Machine-learning estimates for real and hypothetical materials (not calculations).

When As7AuIn2Rh12 (P-6m2) is calculated with ML-r2SCAN meta-GGA, the N(EF) is 0.41 per eV per atom.